compound, space group, functional, result
SiAs₃PS₈, "I-4, no. 82", ML-r2SCAN+rVV10, hole effective mass 1.8 m_e
Mg6Cd2Po7Se, Cm, ML-r2SCAN+rVV10, hole effective mass 0.7 m_e
KBGeTe₄, "Pnma, no. 62", ML-r²SCAN, hole effective mass 0.7 m_e
C₁₄H₈MnN₈, "C2/c, no. 15", "ML-HSE06 with spin-orbit coupling where it matters, averaged at 300 K, over all directions", average hole effective mass (HSE06) 14 m_e
WAl₂MnO₈, "Cmmm, no. 65", ML-r2SCAN+U, hole effective mass 1.8 m_e
SrHf(BO3)2, P-31c, ML-r2SCAN+rVV10, hole effective mass 2.3 m_e
Ta₄Se₃S₃O₂₈, "Ima2, no. 46", ML-r²SCAN, hole effective mass 14 m_e
Ca2AsP, P3m1, ML-r2SCAN+rVV10, hole effective mass 0.6 m_e
Ba4Li7Ta2N11, P2/m, ML-r2SCAN+rVV10, hole effective mass 2.4 m_e
Ba2AlS4, P-1, ML-r2SCAN+rVV10, hole effective mass 1.9 m_e
C20H18N2O2S2, P-1, ML-r2SCAN+rVV10, hole effective mass 7 m_e
SrCa₂P₂O₈, "R-3m, no. 166", ML-r²SCAN, hole effective mass 3 m_e
RbK₂Br₃, "P3₁, no. 144", ML-r2SCAN+rVV10, hole effective mass 6 m_e
LiSbSiO5, C2/c, ML-r²SCAN, hole effective mass 3.1 m_e
SnOF₂, "C2/c, no. 15", ML-r²SCAN, hole effective mass 6 m_e
Nb₅In₄CuO₂₀, "P-1, no. 2", ML-r²SCAN, hole effective mass 5 m_e
PdPt4S5, Cccm, "ML-r2SCAN, without spin-orbit coupling, averaged at 300 K, over all directions", mean hole effective mass mh* 0.9 m_e
BeTe₂, "Pa-3, no. 205", ML-r²SCAN, hole effective mass 0.4 m_e
AgPbF₃, "C2/m, no. 12", ML-r2SCAN+rVV10, hole effective mass 5 m_e
SmHO, "F-43m, no. 216", ML-r²SCAN, hole effective mass 1.7 m_e
Ni₂Zn₂Al₂Ca₃F₂₀, "P-1, no. 2", ML-r²SCAN, hole effective mass 31 m_e
Co12SiO20, I23, ML-r²SCAN, hole effective mass 8 m_e
Al₃GaBa₂S₈, "Pm, no. 6", ML-r²SCAN, hole effective mass 2.4 m_e
La₅AgS₈, "C2, no. 5", ML-r2SCAN+rVV10, hole effective mass 1.4 m_e
Al₂ZnSiN₄, "Pc, no. 7", ML-r²SCAN, hole effective mass 1.7 m_e
Y7Ni8AlF40, P2, ML-r2SCAN+U, hole effective mass 33 m_e
Sc2Al2Ni2MoO10, P-1, ML-r2SCAN+U, hole effective mass 11 m_e
FrLu(CO3)2, C2/c, ML-r²SCAN, hole effective mass 4 m_e
GdLiCs₂Sb₂, "Ibam, no. 72", ML-r2SCAN+rVV10, hole effective mass 0.8 m_e
TiK₂Br₄F₂, "C2/m, no. 12", ML-r2SCAN+rVV10, hole effective mass 1.2 m_e
MgRb₃Cl₅, "P2, no. 3", ML-r2SCAN+rVV10, hole effective mass 8 m_e
ordered Zn₀.₇₅Mg₀.₂₅Se, "P4/mmm, no. 123", "ML-HSE06 with spin-orbit coupling where it matters, averaged at 300 K, over all directions", average hole effective mass (HSE06) 0.6 m_e